Surrogate-model predictions (not first-principles results).

We ran ML-DFT-r2SCAN on a tetragonal HfZr2N(120) slab [P4_2/n] and found that its work function φ is 3.37 eV.

We ran ML-DFT-r2SCAN on a cubic Co4SnSb12(110) slab [Im-3] and found that its work function φ is 4.52 eV.

We ran ML-DFT-r2SCAN on a cubic RhAuRu2(210) slab [Fm-3m] and found that its work function φ is 4.81 eV.

When an orthorhombic HoSiBRh4(110) slab [Cmmm] is calculated with ML-r2SCAN+rVV10, the work function φ is 3.96 eV.